Machine-learning estimates, not calculations

surrogate r²SCAN+rVV10 gives orthorhombic P(010)/tetragonal SnO(001) a work of separation of 0.31 J m⁻².

surrogate r²SCAN+rVV10 gives tetragonal Ni3P(110)/anti-ThCr2Si2-type Gd2BiO2(103) a work of separation of 1.49 J m⁻².

surrogate r²SCAN+rVV10 predicts that hexagonal Tm(0001)/cubic Rb2TeCl6(111) (remark: this method failed a lab check: work of separation) has a work of separation of 2.18 J m⁻².

surrogate r²SCAN+rVV10 predicts that cubic CoAl(100)/cubic Co2MnSi(211) has a work of separation of 4.81 J m⁻².

surrogate r²SCAN+rVV10 gives hexagonal Ru(10-10)/hexagonal PtSn(10-11) a work of separation of 3.43 J m⁻².

surrogate r²SCAN+rVV10 predicts that orthorhombic SrBi2Ta2O9(100)/tetragonal SrO2(001) has a work of separation of 0.64 J m⁻².

surrogate r²SCAN+rVV10 predicts that cubic YSe(100)/rhombohedral Al2O3(0001) (remark: this method failed a lab check: work of separation) has a work of separation of 1.37 J m⁻².

surrogate r²SCAN+rVV10 predicts that delafossite PtCoO2(01-12)/zircon-type TbVO4(100) (remark: this method failed a lab check: work of separation) has a work of separation of 1.21 J m⁻².

surrogate r²SCAN+rVV10 predicts that Al(111)/corundum-type Ga2O3(11−20) (remark: this method failed a lab check: a work of adhesion's change between two substrates) has a work of separation of 1.83 J m⁻².

surrogate r²SCAN+rVV10 predicts that I-43d Y2C3(110) on F-43m ZnSe(110) (remark: this method failed a lab check: work of separation) has a work of separation of 1.67 J m⁻².

surrogate r²SCAN+rVV10 predicts that tetragonal HfO2(001)/orthorhombic GdAlO3(100) has a work of separation of 2.23 J m⁻².

surrogate r²SCAN+rVV10 gives Al(001)/N-terminated Ti3AlN(001) (remark: this method has passed no lab check, and failed one on pairs that react) a work of separation of 2.32 J m⁻².

surrogate r²SCAN+rVV10 predicts that monoclinic Nb2Se(001)/monoclinic HfO2(10-1) (remark: this method failed a lab check: work of separation) has a work of separation of 1.11 J m⁻².

surrogate r²SCAN+rVV10 gives hexagonal Ni3N(0001)/cubic SrF2(111) (remark: this method failed a lab check: work of separation) a work of separation of 0.67 J m⁻².

surrogate r²SCAN+rVV10 predicts that cubic TaN(100)/orthorhombic BaTiO3(100) (remark: this method failed a lab check: work of separation) has a work of separation of 2.13 J m⁻².

surrogate r²SCAN+rVV10 predicts that CuAu(101)/MgWO4(010) (remark: this method failed a lab check: a work of adhesion's change between two substrates) has a work of separation of 0.64 J m⁻².

surrogate r²SCAN+rVV10 predicts that tetragonal Y2BiO2(001)/orthorhombic BaTiO3(010) (remark: this method failed a lab check: work of separation) has a work of separation of 1.71 J m⁻².

surrogate r²SCAN+rVV10 predicts that Fddd TiGe2(111) on P4/mbm Ta3B2(100) has a work of separation of 3.85 J m⁻².

surrogate r²SCAN+rVV10 predicts that bcc Li(100)/orthorhombic FeP2(101) (remark: this method failed a lab check: work of separation) has a work of separation of 2.34 J m⁻².

surrogate r²SCAN+rVV10 gives B27-TiB(101)/tetragonal TiGa3(001) a work of separation of 3.93 J m⁻².

surrogate r²SCAN+rVV10 gives cubic LuRh2(100)/tetragonal Ba2Nb5O9(001) a work of separation of 2.12 J m⁻².

surrogate r²SCAN+rVV10 gives Re(0001)/Ta-terminated tungsten carbide-type TaN(0001) (remark: this method has passed no lab check, and failed one on pairs that react) a work of separation of 6.22 J m⁻².

surrogate r²SCAN+rVV10 predicts that trigonal HfTe2(0001)/cubic ZrB12(111) has a work of separation of 0.5 J m⁻².

surrogate r²SCAN+rVV10 gives R-3m Y2C(0001) on P42/mnm MgF2(101) (remark: this method failed a lab check: work of separation) a work of separation of 1.01 J m⁻².